Estimates from a network trained on simulations for possibly hypothetical materials:

Zn2Be5O7 (space group C2) by ML-r2SCAN => hole mass 2.07 m_e
C8H14ClNO (space group P2_1) by ML-r²SCAN+rVV10 => hole mass 9.3 m_e
Sr(AsF6)2 (space group P4_32_12) by ML-r²SCAN+rVV10 => hole mass 21.5 m_e
Ba4YErSe4O7 (space group R3m) by ML-r²SCAN+rVV10 => hole mass 1.31 m_e
TaTlZnPtO6 (space group P4mm) by ML-r²SCAN+rVV10 => hole mass 1.48 m_e
SrMnOS (space group Cmc21) by ML-r2SCAN => hole mass 6.7 m_e
TlSnVCl6 (space group P312) by ML-r²SCAN+U+rVV10 => hole mass 1.75 m_e
CaHoO2Cl (space group C2/m) by ML-r²SCAN+rVV10, averaged at 300 K => mean hole mass 3.9 mₑ
PtTi9O20 (space group P2_12_12) by ML-r2SCAN => hole mass 7.9 m_e
Lu2SiCl2 (space group P-3m1) by ML-r²SCAN+rVV10 => hole mass 0.97 m_e
Te24H20N2O12 (space group P-1) by ML-r²SCAN+rVV10 => hole mass 1.28 m_e
Ac2(CN2)NCl (space group Cmmm) by ML-r2SCAN => hole mass 1.31 m_e
CsGdO4 (space group P2_1/c) by ML-r2SCAN => hole mass 3.7 m_e
Ir2Pt3P10 (space group P2_1/c) by ML-r2SCAN => hole mass 0.35 m_e
Ti2Ga2CuB4O13 (space group Pc) by ML-r2SCAN => hole mass 26.4 m_e
MgTi4O10 (space group P-1) by ML-r²SCAN+U => hole mass 4.2 m_e